Values estimated by a neural network for materials that may not exist (not calculations).

[ML-PBEsol] La₉Y₃Ge₈(101̄4) (R3m, rhombohedral): surface energy = 1.03 J/m2
[ML-HSE06] Be₄NbVMo₂N₉(010) (P1, triclinic), from the bulk band edges: ionization energy = 4.80 eV
[ML-r²SCAN+U] Na₂CdMgO₄ (P2/c, monoclinic), neutral O vacancy, μ_O at the O-rich limit: defect formation energy = 0.69 eV
[ML-HSE06] CsRbSnTe2Pb3 (P21/m): estimated band gap = 1.08 eV
[ML-HSE06] RbCd₃Cl₇·4H₂O (P2₁/m, monoclinic): estimated band gap = 4.83 eV
[ML-HSE06] BaCeAgSe3 (Cmcm): estimated band gap = 2.38 eV
[ML-r²SCAN+rVV10] Sc(0001)–1L-HfSe₂ interface: unrelaxed work of separation = 2.12 J/m²
[ML-r²SCAN] Ca on In2AsP(001): interface energy = -3.49 J/m²